formula  symmetry  case  method  remark  result
orthorhombic La-Cu-In compound LaCu5In7  Imm2, orthorhombic  (051)-oriented surface  ML-RPBE  -  ΔE_H (RPBE) -0.14 eV
Sr5Mo2N7  P-1  interstitial Cu, in the growth that favours it most  ML-r2SCAN with HSE06 band edges  further charges may be stable  defect formation energy at mid-gap 1.72 eV
amorphous B59Ti21Y20 oxide  -  -  ML-r2SCAN+rVV10  a learned potential made the glass  formation energy -3.00 eV/atom
trigonal barium calcium telluride (Ba2CaTe3)  P-3m1, trigonal  Sn-on-Ba substitution, in the growth that favours it most  ML-r2SCAN+rVV10 with HSE06 band edges  further charges may be stable  defect formation energy at mid-gap 0.54 eV
tetragonal Y-Ti-Ru compound Y4TiRu5  P4/mmm, tetragonal  Ti–Y exchange defect, charge: 0  ML-DFT (r2SCAN)  -  close anti-site pair energy 0.64 eV
tetragonal Zr-Co-Ag-Al compound ZrCo2AgAl4  I4/mmm, tetragonal  -  ML-DFT (r2SCAN)  -  B0 133 GPa
orthorhombic La-Zr-Ga-Pb compound La2Zr2GaPb  Pmm2, orthorhombic  -  ML-DFT (r2SCAN)  -  intraband plasma frequency 2.43 eV
Td-WTe2 contact to 1L-antimonene  -  -  ML-r2SCAN+rVV10  -  ideal work of separation (unrelaxed) 0.23 J/m2
NiSi2 (110) contact to 1L-ZrNCl  -  -  ML-r2SCAN+rVV10  -  ideal work of separation (unrelaxed) 0.28 J/m2
Ti44Y33W23 glass  -  -  ML-DFT (r2SCAN)  a learned potential made the glass  formation energy 0.27 eV/atom
HoNiSb (110)/BaCu2O2 (001) heterojunction, fit 2  -  -  ML-r2SCAN+rVV10 with HSE06 band edges  4f levels left out  barrier height for holes going from HoNiSb to BaCu2O2 2.01 eV
orthorhombic silver zinc indium selenide (AgZn2InSe4)  Pmn21, orthorhombic  -  ML-r2SCAN+rVV10  -  hole effective mass 0.76 m₀